Estimates from a network trained on simulations for materials that may not exist (not simulated directly)

| crystal | method | remark | result |
|---|---|---|---|
| NbP(001) [I4_1md] on AlN(11-20) [P6_3mc] | ML-r²SCAN+rVV10 | this method failed a lab check | W_sep 2.77 J m⁻² |
| PbSnO3/AgTa0.25Nb0.75O3 on SrHf0.25Ti0.75O3(001) | an ML model of a dielectric-dependent hybrid with spin–orbit coupling | this method failed a lab check | conduction-band offset (second layer minus the first layer) -0.58 eV |
| In(101)/Ti-terminated tetragonal perovskite-structured PbTiO3(100) stack | ML-r²SCAN+rVV10 with HSE06 band edges | - | n-type Schottky barrier 0.61 eV |
| crystalline Hf3NbC4 on amorphous ZrO2 with 7 O/nm² between them | ML-DFT (r2SCAN) | a learned potential made the glass; this method failed a lab check | eWF 3.58 eV |